Surrogate-model predictions

ML-r2SCAN gives migration of interstitial manganese in SiC (space group P63mc) (4H, charge +3) a diffusion barrier of 2.74 eV.

ML-r2SCAN predicts that W(i) carrying total charge 0 in ZrO2 (monoclinic) has a migration barrier of 2.82 eV.

ML-predicted DFT (r2SCAN) predicts that interstitial vanadium diffusion in rhombohedral LiTaO₃ (q = +5) has a migration barrier of 2.11 eV.

surrogate r2SCAN gives Fe substituting Zn and migrating via a Zn vacancy carrying total charge 0 in ZnTe (space group F-43m) (zinc-blende) a migration barrier of 1.38 eV.